Q: What does ML-r2SCAN meta-GGA give for Mg2Al2BiBSe4O4 (Cmcm)?
A: The energy offset of the second conduction band from the first is 0.13 eV.

Task: estimate the ML-r²SCAN+rVV10 result for Sr5Sb2O2 (C2/m).
Answer: energy offset of the second conduction band from the first 0.37 eV

Q: What does ML-r2SCAN meta-GGA give for Ag2Al2SnS6 (C2/m)?
A: The energy offset of the second conduction band from the first is 1.09 eV.

Task: estimate the ML-r²SCAN+rVV10 result for Cs3LaICl5 (R-3c).
Answer: energy offset of the second conduction band from the first 0.02 eV

Task: estimate the ML-r²SCAN+rVV10 result for C7H5FO3 (P21/c, no. 14).
Answer: energy offset of the second conduction band from the first 0.00 eV

Task: estimate the ML-r²SCAN+rVV10 result for C24H30O18P6Y2 (Cc, no. 9).
Answer: energy offset of the second conduction band from the first 0.04 eV

Task: estimate the ML-r2SCAN meta-GGA result for BaSrCaMgGe2O8 (P3m1, no. 156).
Answer: energy offset of the second conduction band from the first 1.22 eV

Q: What does ML-r²SCAN+rVV10 give for Tl9In7Ag3SbSe35 (C2/m, no. 12)?
A: The energy offset of the second conduction band from the first is 0.26 eV.

Q: What does ML-r2SCAN meta-GGA give for Rb3Nb2SbO9 (Pm-3m, no. 221)?
A: The energy offset of the second conduction band from the first is 0.22 eV.

Task: estimate the ML-r²SCAN+rVV10 result for C9H4Cl3IO (P-1, no. 2).
Answer: energy offset of the second conduction band from the first 0.08 eV

Q: What does ML-r²SCAN+rVV10 give for C12H14N2O3Se3 (P-1, no. 2)?
A: The energy offset of the second conduction band from the first is 0.11 eV.

Task: estimate the ML-r²SCAN+rVV10 result for the silver indium telluride AgIn3Te5 (C2/m, no. 12).
Answer: energy offset of the second conduction band from the first 0.19 eV

Q: What does ML-r2SCAN meta-GGA give for the barium cadmium fluoride BaCdF4 (Cmc21, no. 36)?
A: The energy offset of the second conduction band from the first is 1.81 eV.

Task: estimate the ML-r2SCAN meta-GGA result for Be5Zn7P8 (P-4m2).
Answer: energy offset of the second conduction band from the first 0.15 eV

Task: estimate the ML-r²SCAN+rVV10 result for the sodium lithium tin bromide NaLiSn2Br6 (R3, no. 146).
Answer: energy offset of the second conduction band from the first 0.09 eV

Q: What does ML-r²SCAN+rVV10 give for Si5H5N6NaO (P21/c, no. 14)?
A: The energy offset of the second conduction band from the first is 0.41 eV.

Task: estimate the ML-r²SCAN+U+rVV10 result for K6RaFe2Co2P2O13 (P-1, no. 2).
Answer: energy offset of the second conduction band from the first 0.17 eV

Q: What does ML-r2SCAN meta-GGA give for Cs2TeF6 (P63mc, no. 186)?
A: The energy offset of the second conduction band from the first is 0.07 eV.

Q: What does ML-r²SCAN+rVV10 give for Sr11Mg7Sn7Se31S (P-1)?
A: The energy offset of the second conduction band from the first is 0.18 eV.

Q: What does ML-r2SCAN meta-GGA give for SrHfSi3O9 (P-6c2, no. 188)?
A: The energy offset of the second conduction band from the first is 0.83 eV.

Q: What does ML-r2SCAN meta-GGA give for Li5CaF7 (Cmcm)?
A: The energy offset of the second conduction band from the first is 0.53 eV.

Task: estimate the ML-r2SCAN meta-GGA result for the barium tantalum oxide Ba4Ta2O9 (Pbcn, no. 60).
Answer: energy offset of the second conduction band from the first 0.03 eV

Task: estimate the ML-r2SCAN meta-GGA result for UO2(SO4) (P21/c, no. 14).
Answer: energy offset of the second conduction band from the first 0.00 eV

Q: What does ML-r²SCAN+rVV10 give for Ba2Fe2Te2O (C2/m, no. 12)?
A: The energy offset of the second conduction band from the first is 0.55 eV.